These calculated values have been blurred a little, so none is exact

Task: estimate the approximate r2SCAN result for Cᵢ migration in WSe₂ (tungsten diselenide) [P6₃/mmc, No. 194] (bulk 2H, q = 0).
Answer: migration barrier in the (0 0 1) plane 2.02 eV

Task: estimate the approximate HSE06 result for Mg on Ti's site next to Y on Ti's site in anatase TiO2 [I41/amd] (remark: the host may rearrange around Mg_Ti–Y_Ti(0)).
Answer: pairing energy (neutral pair from neutral constituents, > 0 is attractive) 0.76 eV

Task: estimate the approximate r2SCAN result for v_{Co}-mediated Ti_{Co} diffusion in Co (cobalt) [P6₃/mmc, No. 194] (hcp).
Answer: barrier to long-range migration in three dimensions 0.53 eV

Q: What does approximate HSE06 give for the Al-Ge pair (AlZr–GeZr) in monoclinic zirconia [P2₁/c, No. 14]?
A: The pairing energy (neutral pair from neutral constituents, > 0 is attractive) is 0.57 eV.

Q: What does approximate HSE06 give for Ga on Al's site next to N on O's site in alpha-Al2O3 [R-3c]?
A: The pairing energy (Ga_{Al}⁰ + N_{O}⁻¹ ⇌ (Ga_{Al}–N_{O})⁻¹, > 0 is attractive) is 0.28 eV.

Q: What does approximate HSE06 give for the Mg-Zn pair (MgZn–ZnGa) in InGaZnO₄ (IGZO) [P2/m, No. 10] (chemically ordered alloy)?
A: The pairing energy (Mg_{Zn}⁰ + Zn_{Ga}⁰ ⇌ (Mg_{Zn}–Zn_{Ga})⁰, > 0 is attractive) is -0.24 eV.

Q: What does approximate HSE06 give for the Zn-F pair (Zn_{In}–Fᵢ) in c-indium oxide (remark: Zn_In–F_i can rearrange into a lower defect; F_i can rearrange into a lower defect)?
A: The pairing energy (Zn_{In}⁻¹ + Fᵢ⁻¹ ⇌ (Zn_{In}–Fᵢ)⁻², > 0 is attractive) is -0.22 eV.

Q: What does approximate HSE06 give for the Mg-Mg pair (MgZn–MgZn) in wurtzite zinc oxide [P6₃mc, No. 186]?
A: The pairing energy (Mg_{Zn}⁰ + Mg_{Zn}⁰ ⇌ (Mg_{Zn}–Mg_{Zn})⁰, > 0 is attractive) is 0 eV.

Q: What does approximate HSE06 give for an oxygen divacancy (VO–VO) in zircon-type ZrSiO₄?
A: The pairing energy (v_{O}⁻² + v_{O}⁻¹ ⇌ (v_{O}–v_{O})⁻³, > 0 is attractive) is 0.35 eV.

Task: estimate the approximate HSE06 result for the Al-Fe pair (AlGa–FeGa) in β-gallium oxide.
Answer: (+1/0) thermodynamic transition level above the valence band edge 0.93 eV

Task: estimate the approximate HSE06 result for the Mg-Mg pair (MgHf–MgHf) in monoclinic hafnium oxide [P2₁/c, No. 14] (remark: the host may rearrange around Mg_Hf–Mg_Hf(0); the host may rearrange around Mg_Hf–Mg_Hf(-1)).
Answer: acceptor ionization energy (0/-1) 1.23 eV

Q: What does approximate r2SCAN give for Y migration by the vacancy mechanism in GeO2 [P42/mnm] (rutile, on Ge's site, paired with a vacancy of Ge, charge -5) (remark: The guest and the vacancy have formal charges of one sign, so they may repel, and be kept together only by the definition)?
A: The migration barrier in the (1 1 0) plane is 2.79 eV.

Task: estimate the approximate HSE06 result for the Zr-Zr pair (ZrSc–ZrSc) in cubic scandium oxide.
Answer: pairing energy (Zr_{Sc}⁻¹ + Zr_{Sc}⁺¹ ⇌ (Zr_{Sc}–Zr_{Sc})⁰, > 0 is attractive) 0.51 eV

Q: What does approximate HSE06 give for the C-C pair (CN–CN) in hexagonal boron nitride?
A: The pairing energy (C_{N}⁰ + C_{N}⁰ ⇌ (C_{N}–C_{N})⁰, > 0 is attractive) is -0.12 eV.

Q: What does approximate r2SCAN give for v_{Ir}-mediated Nb_{Ir} diffusion in Ir (iridium) [Fm-3m, No. 225] (fcc)?
A: The barrier to long-range migration in three dimensions is 2.61 eV.

Q: What does approximate HSE06 give for the N-N pair (NAs–NAs) in zinc-blende gallium arsenide [F-43m, No. 216]?
A: The pairing energy (neutral pair from neutral constituents, > 0 is attractive) is -0.55 eV.

Task: estimate the approximate HSE06 result for the In-Sn pair (InGa–SnGa) in hexagonal gallium nitride.
Answer: pairing energy (neutral pair from neutral constituents, > 0 is attractive) 0.44 eV

Task: estimate the approximate r2SCAN result for Fᵢ migration in LaAlO₃ (lanthanum aluminate) [R-3c, No. 167] (rhombohedral, q = -1).
Answer: barrier to long-range migration in three dimensions 0.55 eV

Task: estimate the approximate HSE06 result for Al on Si's site next to a vacancy of O in HfSiO4 [I41/amd].
Answer: (+1/0) thermodynamic transition level above the valence band edge 3.32 eV

Task: estimate the approximate HSE06 result for the S-S pair (SSi–SSi) in c-silicon.
Answer: pairing energy (S_{Si}⁰ + S_{Si}⁺¹ ⇌ (S_{Si}–S_{Si})⁺¹, > 0 is attractive) 2.33 eV

Task: estimate the approximate HSE06 result for the H-O pair (Hᵢ–Oᵢ) in β-silicon nitride (remark: the host may rearrange around H_i–O_i(-1); the host may rearrange around O_i(-2)).
Answer: pairing energy (Hᵢ⁺¹ + Oᵢ⁻² ⇌ (Hᵢ–Oᵢ)⁻¹, > 0 is attractive) 3.15 eV

Q: What does approximate HSE06 give for the Mg-C pair (Mg_{Si}–Cᵢ) in 4H-silicon carbide (remark: Mg_Si–C_i can rearrange into a lower defect)?
A: The pairing energy (Mg_{Si}⁻² + Cᵢ⁺¹ ⇌ (Mg_{Si}–Cᵢ)⁻¹, > 0 is attractive) is 1.68 eV.

Q: What does approximate HSE06 give for the Bi-O pair (Bi_{Ge}–Oᵢ) in diamond-cubic germanium [Fd-3m, No. 227] (remark: the host may rearrange around Bi_Ge–O_i(-1))?
A: The (+1/-1) thermodynamic transition level above the valence band edge is 0.15 eV.

Q: What does approximate HSE06 give for the F-vacancy pair (FO–VBe) in alpha-beryllium oxide?
A: The pairing energy (F_{O}⁺¹ + v_{Be}⁺¹ ⇌ (F_{O}–v_{Be})⁺², > 0 is attractive) is 0.61 eV.

Q: What does approximate HSE06 give for the O-P pair (OP–PIn) in zinc-blende indium phosphide [F-43m, No. 216]?
A: The (+3/+1) thermodynamic transition level above the valence band edge is 0.6 eV.

Task: estimate the approximate HSE06 result for Gaᵢ migration in Cu₂O (cuprous oxide) [Pn-3m, No. 224] (cuprite, q = +1).
Answer: barrier to long-range migration in three dimensions 0.23 eV

Task: estimate the approximate r2SCAN result for Auᵢ migration in La₂O₃ (lanthanum oxide) [P-3m1, No. 164] (hexagonal, q = -1) (remark: In r2SCAN a form with the displaced host atom further from the guest, or the host further rearranged, lies up to 0.2 eV below the lowest compact form).
Answer: migration barrier in the (0 0 1) plane 0.88 eV

Q: What does approximate HSE06 give for the F-W pair (FS–WMo) in 2H-molybdenum disulfide?
A: The pairing energy (F_{S}⁰ + W_{Mo}⁰ ⇌ (F_{S}–W_{Mo})⁰, > 0 is attractive) is 0.49 eV.

Task: estimate the approximate HSE06 result for the Y-vacancy pair (YSn–VSn) in α-tin monoxide [P4/nmm, No. 129].
Answer: pairing energy (Fermi energy at the valence band edge, > 0 is attractive) 0.89 eV

Q: What does approximate HSE06 give for the Hf-Si pair (HfY–SiY) in C-type yttrium oxide?
A: The (+2/0) thermodynamic transition level above the valence band edge is 4.37 eV.

Task: estimate the approximate HSE06 result for C on Si's site next to Sn on Si's site in α-quartz SiO2 [P3221].
Answer: pairing energy (C_{Si}⁺¹ + Sn_{Si}⁰ ⇌ (C_{Si}–Sn_{Si})⁺¹, > 0 is attractive) 0.68 eV

Q: What does approximate HSE06 give for Sb migration by the interstitial mechanism in LiTaO3 [R3c] (rhombohedral, charge +5)?
A: The migration barrier in the (0 0 1) plane is 3.87 eV.